According to ML-r2SCAN, the ZrRh3/c-BN(001) metal-semiconductor junction has an interface energy E_int of 3.7 J m⁻².
At the ML model of a dielectric-dependent hybrid + SOC level, a PbTiO3/PbTi0.5Ge0.5O3 heterostructure grown on SrSnO3(001) (remark: this method failed a lab check) shows a valence band lineup (PbTiO3 measured from PbTi0.5Ge0.5O3) of 0.2 eV.
At the ML-r2SCAN with HSE06 band edges level, the Sc2Pt/AlGaN2(000-1) metal-semiconductor junction (remark: this method failed a lab check) shows a φ_Bn of 1.6 eV.
At the ML-RPBE level, the (211) surface of Rh2Sc2Zn [I4/mmm] shows an E_ads(O) from RPBE of -2.0 eV.
At the ML-r2SCAN level, Au4In2Rb3Zn2 [I41md] shows an ω_p of 3.2 eV.
At the ML-r2SCAN+rVV10 level, a neutral vacancy on the sulfur sublattice in Hg3S13Ta6Zn [Fm-3m] (μ_S at the S-rich limit) shows a defect formation energy of 2.8 eV.
According to ML-r2SCAN, quasi-harmonic to first order, B3CrNi3O8Sc [P4mm] has a r2SCAN-calculated average linear thermal expansivity at T = 300 K of 6 ×10⁻⁶ K⁻¹.
At the ML-r2SCAN+rVV10 level, As2NiS2 [P4/mbm] shows a ΔE_f of -0.1 eV per atom.
At the ML-r2SCAN level, PtBi2 on Si(110), with segregated Er shows an interface energy E_int of 0.1 J m⁻².
At the ML-r2SCAN+U on a learned potential's paths level, strontium vacancy hopping in O8S2SrZn [R-3] (ion charge: 2, path: the easiest) shows a migration energy of 2.8 eV.
According to ML-HSE06, As2O6V [C2/c] has a predicted band gap of 2.7 eV.
According to ML-r2SCAN+U+rVV10, the (001) surface of O5SSn [P4/n] has an ionisation energy of 9.3 eV.
At the ML-r2SCAN level, a Fe3Mo/SiO2 gate stack (remark: a learned potential made the glass; this method failed a lab check) shows an effective work function of 4.2 eV.
At the ML-r2SCAN+U level, CrF6Na [P-1] shows a predicted band gap of 0.7 eV.
According to ML-r2SCAN+rVV10, melt-quenched amorphous Ge12Sb27Te61 (remark: a learned potential made the glass) has a dens. of 5.8 g cm⁻³.
At the ML-DD-RSH-CAM level, Sn on In's site in AgInO2 [R-3m] (remark: further charges may be stable) shows a (0/+) donor level above the valence band of 2.3 eV.